Wherever a method is named below, the value is a machine-learned estimate of what it would give, not a calculation or measurement. Some random noise has been added.

If ML-predicted r2SCAN is used for a film of RuAl(110) on rutile-type IrO2(110) with 6.7 atoms of Cl per square nanometre at the interface (remark: not checked against measurements), the resulting relaxed work of separation (impurity left on the energetically preferred surface) is 0.21 J/m2.
We consider interstitial Co at the boundary between Si(111) and a film of Ga (α-gallium) (remark: an idealized interface), for which the ML-predicted r2SCAN segregation energy (minimum dopant energy over interface sites minus its energy within the semiconductor) is -2.10 eV.
Turning to amorphous Y2O3 on Si(001) with the Li_i defect at the interface (remark: an idealized interface; a learned potential made the glass), the ML-predicted r2SCAN segregation energy (best interface site versus semiconductor bulk, negative values favour pile-up) amounts to about -1.9 eV.
Note that the ML-predicted r2SCAN relaxed film-substrate work of separation for In(101) on polar orthorhombic hafnia-type HfO2(100) with 2.6 C atoms per square nanometre where the two meet (remark: not checked against measurements) is about 0.6 J/m2.
Result for a vacancy whose nearest neighbours include one As and one N in silicon (remark: all defects neutral), ML-predicted HSE06 level, overall binding energy: 4.5 eV.
If ML-predicted HSE06 is used for one W atom in an interstitial position bound to a cluster of two Mg substituted next to a vacancy in Si, the resulting interstitial trapping energy (energy before capture minus energy after, neutral charge states throughout) is 2.7 eV.
For the neutral-interstitial binding energy for the Li interstitial bound to the dopant-decorated vacancy Se3V in Ge, the ML-predicted HSE06 value is 1.8 eV.
ML-predicted r2SCAN+rVV10 | N-ended Ta2N(11-21) (ε-Fe2N structure) coated with Ag(111), with H impurities at 1.2e15 cm⁻² at the boundary (remark: this method has passed no lab check, and failed one on pairs that react) | separation energy per unit area (after relaxation, impurity kept on the side that minimizes the energy) | 1.1 J/m²
System: the B interstitial at an interface site in the Cu3Se2 (relaxed from COD 9009856)/Si(001) stack (remark: an idealized interface); functional: ML-predicted r2SCAN; segregation energy per atom (most stable interface position minus a position inside the semiconductor): -3.12 eV.
The ML-predicted HSE06 interstitial binding energy (relative to the existing neutral cluster and a distant neutral interstitial, positive if bound) for one O atom in an interstitial position trapped by a vacancy with two Se on neighbouring lattice sites in Ge is 2.18 eV.
Modelling the Sn(100)/CuAl2-type Mo2B(101) boundary decorated with N at a dose of 1.1e15 cm^-2 (remark: this method has passed no lab check, and failed one on pairs that react) with ML-predicted r2SCAN+rVV10, one finds that the relaxed separation work (lower of the values for leaving the impurity on the film or on the substrate) is 1.02 J/m².
Method: ML-predicted HSE06; property: binding energy (drop in energy from two distant neutral defects to one neutral pair); structure: a single Nb atom replacing Zn immediately neighbouring Ba at a site normally held by Zn in zinc-blende ZnSe; value: about 1.07 eV.
Modelling Bi substituting for Ge where amorphous La2O3 meets Ge(001) (remark: an idealized interface; a learned potential made the glass) with ML-predicted r2SCAN, one finds that the segregation energy is -0.77 eV.
For reference, the ML-predicted r2SCAN relaxed interfacial work of separation for the Ni(111)/PtCoO2(01-12) (delafossite structure) interface after the addition of a sheet density of 4.3e14 F atoms per cm² (remark: not checked against measurements) is 1.57 J/m².
For interstitial Al at the Li/Ge(111) interface (remark: an idealized interface), we find the ML-predicted r2SCAN bulk-to-interface transfer energy (dopant energy at the best interface site minus that in the semiconductor) to be -2.37 eV.
ML-predicted r2SCAN predicts the segregation energy (energy change on moving the dopant from inside the semiconductor to its most stable interface site) for the F interstitial at the plane of contact between Cr3Si (A15) and Si(110) (remark: an idealized interface) to be -1.5 eV.
Next is a complex of Au at a site normally held by Si and Zn at a site normally held by Ge at nearest-neighbour separation in SiGe, where ML-predicted HSE06 puts the pair stabilization energy (energy saved by combining two neutral defects into a neutral complex) at 1.0 eV.
What does ML-predicted HSE06 give for the pair binding energy (energy of the isolated neutral defects minus that of the neutral pair) of Br on the N sublattice immediately neighbouring substitutional Ga on the B site in bulk hexagonal BN? 4.51 eV.
